formula  symmetry  method  reflectance at the local minimum of the reflection spectrum [%]
Sc4GaCeN2  P-6m2  ML-r2SCAN  38
Am6Ni2Ge3S17  R3m  ML-r2SCAN  20
Ba2Ag3Ni5  Ibam  ML-r2SCAN  48
rhombohedral AlAuZr3  R3m, #160  ML-r2SCAN  52
tetragonal In3CuFe2  P4/mmm, #123  ML-r2SCAN  51
hexagonal InNiAu  P-62m, #189  ML-r2SCAN  52
Ca4CuSn3  Pmm2  ML-r2SCAN  41
monoclinic BaY2Ge4Bi  P2/m, #10  ML-r2SCAN  46
Ba3Ag2Sn4  C2/m  ML-r2SCAN  37
tetragonal AuAg2  I4/mmm, #139  ML-r2SCAN  31
trigonal Hf2ZrTiBPd4  P3m1, #156  ML-r2SCAN  43
Mg2ZrN  Cmcm  ML-r2SCAN  43